- silicon(110)–PdSn interface, with segregated S: ML-r2SCAN with HSE06 band edges (remark: this method failed a lab check) electron barrier 0.47 eV
- orthorhombic Sc$_{2}$TeS$_{2}$O$_{12}$ [Cmc2$_{1}$]: ML-r²SCAN estimated band gap 4.04 eV
- triclinic Bi$_{3}$NbO$_{7}$(010) slab [P$\bar{1}$], from the bulk band edges: ML-HSE ionization potential 5.11 eV
- SnNi2Fe [P2/m]: ML-r²SCAN estimated band gap 0.00 eV
- amorphous SiO$_{2}$/HfO$_{2}$ with a mixed-oxide dipole layer (75% Be, 25% Na): ML-r²SCAN (remark: a learned potential made the glass; this method failed a lab check; the HfO2 is largely crystalline) threshold shift -0.413 V
- Zn4In2S7 [C2/c]: ML-r²SCAN mean electron mass 0.221 electron masses
- NiWSiO6 [P312]: ML-r2SCAN+U+rVV10 hole mass 2.74 m_e
- orthorhombic Sr$_{2}$ZnSnS$_{5}$ [Cmc2$_{1}$]: ML-r²SCAN hole mass 1.30 m_e
- Fe$_{0.78}$Zr$_{0.15}$P$_{0.07}$ glass: ML-r²SCAN (remark: a learned potential made the glass) formation energy -0.04 eV/atom
- YAg4 [R-3], (2-1-13) surface: ML-r²SCAN surface energy 1.06 J/m²
- orthorhombic CuNbS$_{3}$ [Pnma]: ML-r²SCAN hole mass 1.38 m_e
- ZrTiF6 [R-3m]: ML-r2SCAN+U (remark: without LO-TO splitting) top optical phonon 613 cm⁻¹
- cubic GeAs(210) slab [Fm$\bar{3}$m]: ML-r2SCAN+rVV10 surface energy 0.72 J/m²
- monoclinic TlNiVBr$_{6}$ [C2]: ML-r2SCAN+U+rVV10 mean electron mass 7.5 electron masses
- cubic MgRuRhSn(110) slab [F$\bar{4}$3m]: ML-r²SCAN work function 4.39 eV
- orthorhombic SrCo$_{2}$Si$_{2}$(110) slab [Cmcm]: ML-r²SCAN surface energy 1.59 J/m²
- SPd5Al4 [P4/mmm]: ML-r²SCAN bulk modulus 146 GPa
- amorphous Y0.6Ge0.4O1.7 on InGaAs2: ML-r2SCAN with hybrid band edges (remark: a learned potential made the glass; this method failed a lab check) electron barrier 2.35 eV
- a-Al$_{2}$O$_{3}$ with a largely disordered WY overlayer, with 7 O/nm² at the interface: ML-r²SCAN (remark: a learned potential made the glass; this method failed a lab check) effective work function 3.10 eV
- YAu on AlP(001): ML-r²SCAN interface energy -0.07 J/m²
- tetragonal Sc$_{5}$Pt$_{4}$Au [P4/mmm]: ML-r²SCAN shear modulus 43.8 GPa
- KGaP4O12 [C2/m]: ML-r²SCAN electronic permittivity by r2SCAN 2.42
- orthorhombic Cu$_{2}$TiS$_{3}$ [Cmc2$_{1}$]: ML-HSE electronic permittivity 9.6
- CH glass (atomic ratio C:H = 95:5, 2.408 g/cc): ML-r2SCAN+rVV10 (remark: a learned potential made the glass) formation energy 0.56 eV/atom
- monoclinic RbS$_{2}$AtO$_{8}$ [C2/m], As substituting for S, in the growth regime where the defect forms most readily: ML-r2SCAN with HSE06 band edges (remark: further charges may be stable) formation energy with Fermi level in mid gap 1.05 eV
- a-HfSiO$_{4}$ with a molybdenum overlayer: ML-r²SCAN (remark: a learned potential made the glass) unrelaxed work of separation 1.69 J/m²
- Er2La3Rh [Immm]: ML-r²SCAN bulk modulus 36.8 GPa
- ruthenium(0001) (P6$_{3}$/mmc)/RbNdSe$_{2}$(0001) (R$\bar{3}$m) junction: ML-r2SCAN+rVV10 (remark: this method failed a lab check) work of separation 0.39 J/m²
- I4/mmm CsAuCl3(112) on Pm-3m CsBr(110): ML-r2SCAN+rVV10 with HSE06 band edges valence offset (film less substrate) 0.19 eV
- double perovskite Ba$_{2}$ScSbO$_{6}$, Zr substituting for Sc, in the growth regime where the defect forms most readily: ML-r2SCAN with HSE06 band edges (remark: further charges may be stable) formation energy with Fermi level in mid gap -0.43 eV
- beryllium telluride (001)–TaNi$_{2}$Ga interface: ML-r2SCAN with HSE06 band edges (remark: this method failed a lab check) electron barrier 1.97 eV
- Y4In3Cu3Ni2 [I-43m]: ML-GGA-PBEsol shear modulus 38.0 GPa